Surrogate-model predictions

estimated r2SCAN+rVV10 gives Ba(110) on KTaO3(110) (cubic perovskite structure) (remark: this method failed a lab check: a work of adhesion's change between two substrates) an interfacial work of separation of 1.3 J m-2.

estimated r2SCAN+rVV10 gives CoGe(001) (C2/m) grown on Gd₂BiO₂(001) (I4/mmm) an interfacial work of separation of 2.7 J m-2.